We used a machine-learned model to estimate what the named method would give for every value below; these are not calculations or measurements. Some random noise has been added.

In the case of the Li_i defect attached to a cluster of one Sn substituted next to a vacancy in diamond-cubic germanium, the interstitial binding energy (relative to the existing neutral cluster and a distant neutral interstitial, positive if bound) from ML-estimated HSE06 hybrid DFT is 1.6 eV.
Evaluating the neutral-interstitial binding energy for an interstitial Zr atom added to a cluster of three As substituted next to a vacancy in Ge with ML-estimated HSE06 hybrid DFT gives 2.1 eV.
The incremental binding energy (separate cluster and interstitial minus the combined complex, all neutral) that ML-estimated HSE06 hybrid DFT assigns to α-germanium containing an interstitial F atom attached to a vacancy whose nearest neighbours include one Ga is 2.3 eV.
As for the W interstitial at the interface of CuAl on Si(110) (remark: an idealized interface), the interfacial segregation energy with ML-estimated r2SCAN meta-GGA comes out at -2.5 eV.
